Surrogate-model predictions

We ran ML-predicted r²SCAN+rVV10 on CaAg(001) on top of TiSi2(021) (Cmcm) and found that its work of separation (WoS) is 1.99 J/m2.

We ran ML-predicted r²SCAN+rVV10 on TiAlN2(110) [rock salt (100)] on top of SrO(100) (remark: this method failed a lab check: work of separation) and found that its work of separation (WoS) is 0.76 J/m2.

We ran ML-predicted r²SCAN+rVV10 on Nb3Te(100) on top of VIr3(100) and found that its work of separation (WoS) is 5.14 J/m2.

When I-4 Ni3P(101) on I41/amd Sn(100) is calculated with ML-predicted r²SCAN+rVV10, the work of separation (WoS) is 2.27 J/m2.